None of the values below was calculated or measured; each is a machine-learned estimate of what the named method would yield. Some random noise has been added.

If estimated hybrid DFT (HSE06) is used for one B atom in an interstitial position trapped by the Ge2V complex in diamond cubic Si, the resulting sequential binding energy (energy with which the preformed neutral cluster holds one further neutral interstitial) is 7.32 eV.
Turning to the defect in Si-I made by adding one Pt atom in an interstitial position to a vacancy with two As on neighbouring lattice sites (remark: all defects neutral), the estimated hybrid DFT (HSE06) interstitial trapping energy amounts to about 3.85 eV.
The entry for diamond cubic Si (Fd3̄m, no. 227) containing an extra Nb atom between lattice sites attached to a cluster of one Te substituted next to a vacancy records the estimated hybrid DFT (HSE06) trapping energy (energy released when the neutral cluster binds one more neutral interstitial) as 2.7 eV.
As for Sr on Ge's site next to interstitial C in zinc-blende SiGe (F-43m, an ordered alloy), the binding energy for neutral pair from neutral constituents (isolated defects minus complex) with estimated hybrid DFT (HSE06) comes out at 1.9 eV.
[estimated hybrid DFT (HSE06)] The overall binding energy for a cluster of two As and one Sn substituted next to a vacancy in Si (remark: all defects neutral) is about 4.23 eV.
The estimated hybrid DFT (HSE06) prediction for the binding energy of the complex (neutral defects, positive means attraction) of the Ca–Be complex (Ca_Ge–Be_Ge) in α-germanium is 1.6 eV.
For a Ru–La defect pair (Ru_Ge–La_Si) in zinc-blende Si0.5Ge0.5 (F-43m, #216, an ordered alloy), we find the estimated hybrid DFT (HSE06) binding energy (positive means attraction) for neutral pair from neutral constituents to be 1.8 eV.
When a substitutional Cr atom adjacent to a substitutional In atom in diamond-cubic Ge (Fd-3m) is treated with estimated hybrid DFT (HSE06), the binding energy (positive if they attract) (between neutral defects) is 0.5 eV.
The estimated hybrid DFT (HSE06) functional places the binding energy (positive if they attract) (between neutral defects) for an interstitial ruthenium atom adjacent to substitutional nitrogen on the silicon site (Ru(i)–N(Si)) in zinc blende Si0.5Ge0.5 (F-43m, ordered alloy structure) at 1.1 eV.
Modelling the Taᵢ-Pd_Si complex in diamond cubic elemental silicon (Fd3̄m) with estimated hybrid DFT (HSE06), one finds that the E_bind (neutral pair from neutral constituents, positive means attraction) is about 2.2 eV.
The binding energy (positive if they attract) (between neutral defects) that estimated hybrid DFT (HSE06) assigns to an Y–Ru defect pair (Y_{Ge}–Ru_{i}) in zincblende SiGe (F-43m, alloy in an ordered configuration) is 2.5 eV.
The estimated hybrid DFT (HSE06) binding energy (positive if they attract) (between neutral defects) for Cd on Si's site next to interstitial Ni in diamond cubic Si (Fd-3m) is 1.4 eV.
Estimated complex binding energy (neutral pair from neutral constituents, isolated defects minus complex) for the Ag-H pair (Ag_i–H_i) in zinc-blende Si0.5Ge0.5 (atomically ordered alloy) (estimated hybrid DFT (HSE06)): about 1.2 eV.
At the estimated hybrid DFT (HSE06) level, the binding energy (positive if they attract) (between neutral defects) for the F_Ge–Be_Ge center in diamond-cubic Ge (Fd-3m) is about 2.0 eV.
For the C_Si–Pd_Si center in Si-I, the estimated hybrid DFT (HSE06) binding energy (positive if bound) for neutral defects is 0.2 eV.
The predicted overall cluster binding energy (all species neutral, positive when more stable than the fully separated parts) for the AlTeV complex in Si, using estimated hybrid DFT (HSE06), is about 4.7 eV.
For the pair binding energy (isolated defects minus complex) for neutral defects of the (Mo_{i}–Zn_{i}) defect complex in Si-I, estimated hybrid DFT (HSE06) yields about 1.1 eV.
The pair binding energy (neutral defects, energy cost of separating the pair) for Li on Ge's site next to interstitial Cr in diamond-cubic Ge (Fd-3m), according to estimated hybrid DFT (HSE06), is about 2.4 eV.
